RuVPt2 (space group P4/mmm); ML-r2SCAN meta-GGA; bulk modulus 274 GPa
YCuSnSe2S(0 1 0) surface (space group Cmcm); ML-r2SCAN meta-GGA; ionization energy 4.8 eV
KSbBrF3(0 1 1) surface (space group P-1), from the bulk band edges; ML-r2SCAN meta-GGA; ionization energy 6.4 eV
Y2Sc5Cu5S13 (space group P4/mmm), Fe dopant on a Sc site; ML-r²SCAN+rVV10 with HSE06 band edges (remark: further charges may be stable); (0/1-) CTL above the VBM 0.7 eV